Estimates for ideal, clean interfaces

Crystal & Method & Remark & Result \\
\hline
film of ScB2(10-11) [P6/mmm] on V6Si5(010) [Ibam] & ML-r2SCAN+rVV10 & - & work of interfacial separation 3.7 J/m^2 \\
film of V2AlC(0001) [P6_3/mmc] on LuPd(100) [Pm-3m] & ML-r2SCAN+rVV10 & - & work of interfacial separation 3.6 J/m^2 \\
film of Ge2As2Te5(0001) [P-3m1] on MgH2(110) [P4_2/mnm] & ML-r2SCAN+rVV10 & - & work of interfacial separation 0.2 J/m^2 \\
film of LuMg(110) [Pm-3m] on TiPtGe(110) [F-43m] & ML-r2SCAN+rVV10 & this method failed a lab check: work of separation & work of interfacial separation 3.1 J/m^2 \\
film of AuSn4(001) [Ccce] on PtSn(10-10) [P6_3/mmc] & ML-r2SCAN+rVV10 & - & work of interfacial separation 1.5 J/m^2 \\
film of Fe4N(100) [Pm-3m] on BaO(100) [Fm-3m] & ML-r2SCAN+rVV10 & this method failed a lab check: work of separation & work of interfacial separation 1.7 J/m^2 \\
film of ScAl3(111) [Pm-3m] on CaSnF6(01-12) [R-3] & ML-r2SCAN+rVV10 & this method failed a lab check: work of separation & work of interfacial separation 0.8 J/m^2 \\
film of NbAu2(10-10) [P6/mmm] on ZnO(10-10) [P6_3mc] & ML-r2SCAN+rVV10 & this method failed a lab check: work of separation & work of interfacial separation 2.9 J/m^2 \\
Pnma Sr3SiO(100) on Fd-3m Gd2Sn2O7(110) & ML-r2SCAN+rVV10 & - & work of interfacial separation 1.4 J/m^2 \\
film of PtAs2(110) [Pa-3] on Sr3Sn2O7(100) [Cmcm] & ML-r2SCAN+rVV10 & - & work of interfacial separation 0.7 J/m^2 \\
film of Ba3SiO5(110) [I4/mcm] on CaBr2(010) [Pnnm] & ML-r2SCAN+rVV10 & - & work of interfacial separation 0.8 J/m^2 \\
film of Li2AgSb(110) [F-43m] on HgCdTe2(112) [P-4m2] [zincblende (110)] & ML-r2SCAN+rVV10 & - & work of interfacial separation 1.1 J/m^2 \\
P63/mmc Nd(0001) on Pm-3m LiTl(110) & ML-r2SCAN+rVV10 & - & work of interfacial separation 1.6 J/m^2 \\
Fm-3m Rh(110) on Pnma CaTiO3(100) & ML-r2SCAN+rVV10 & this method failed a lab check: work of separation & work of interfacial separation 1.6 J/m^2 \\
film of TaC(100) [Fm-3m] on HfO2(100) [Pca2_1] & ML-r2SCAN+rVV10 & this method failed a lab check: work of separation & work of interfacial separation 1.9 J/m^2 \\
film of Nb3Au(100) [Pm-3n] on BaSe(100) [Fm-3m] & ML-r2SCAN+rVV10 & this method failed a lab check: work of separation & work of interfacial separation 1.1 J/m^2 \\
film of LuMg(111) [Pm-3m] on YMg(100) [Pm-3m] & ML-r2SCAN+rVV10 & - & work of interfacial separation 1.9 J/m^2 \\
P-6m2 NbN(10-11) on R32 Ni3S2(21-31) & ML-r2SCAN+rVV10 & - & work of interfacial separation 2.7 J/m^2 \\
interface between Tl(0001) and LiCl(110) & ML-r2SCAN+rVV10 & this method failed a lab check: a work of adhesion's change between two substrates & work of separation (WoS) 0.3 J/m^2 \\
P4/mmm CoPt(001) on I4mm BaSrTi2O6(100) [perovskite (110)] & ML-r2SCAN+rVV10 & this method failed a lab check: work of separation & work of interfacial separation 1.6 J/m^2 \\
film of YSi2(11-20) [P6/mmm] on Rb2PtS2(011) [Immm] & ML-r2SCAN+rVV10 & this method failed a lab check: work of separation & work of interfacial separation 0.4 J/m^2 \\
film of Mg(0001) [P6_3/mmc] on SrHg(111) [Pm-3m] & ML-r2SCAN+rVV10 & - & work of interfacial separation 1.3 J/m^2 \\
film of NiSb2(101) [Pnnm] on C(0001) [P6_3/mmc] & ML-r2SCAN+rVV10 & - & work of interfacial separation 0.3 J/m^2 \\
film of ThIr5(10-10) [P6/mmm] on ZnSe(110) [F-43m] & ML-r2SCAN+rVV10 & this method failed a lab check: work of separation & work of interfacial separation 2.1 J/m^2 \\